Machine-learning estimates, not calculations

When orthorhombic TaB(001)/tetragonal Ta4N5(100) is calculated with ML-r²SCAN+rVV10, the work of separation per unit area is 3.7 J m⁻².

We ran ML-r²SCAN+rVV10 on cubic Al(110)/orthorhombic Y3Ge5(001) and found that its work of separation per unit area is 1.7 J m⁻².

We ran ML-r²SCAN+rVV10 on orthorhombic HfSi(001)/monoclinic Ni5Ge3(100) and found that its work of separation per unit area is 3.7 J m⁻².

When cubic LaSe(100)/tetragonal Na4OI2(001) is calculated with ML-r²SCAN+rVV10 (remark: this method failed a lab check: work of separation), the work of separation per unit area is 0.3 J m⁻².

We ran ML-r²SCAN+rVV10 on hexagonal Tc(0001)/cubic Rh(111) and found that its work of separation per unit area is 6 J m⁻².

When cubic ScPd3(110)/tetragonal Zr3Te(100) is calculated with ML-r²SCAN+rVV10, the work of separation per unit area is 3.6 J m⁻².

We ran ML-r²SCAN+rVV10 on hexagonal CoSn(0001)/cubic AgI(111)B (remark: this method failed a lab check: work of separation) and found that its work of separation per unit area is 1.3 J m⁻².

When cubic NbC(100)/tetragonal XeIF7(001) is calculated with ML-r²SCAN+rVV10 (remark: this method failed a lab check: work of separation), the work of separation per unit area is 0.6 J m⁻².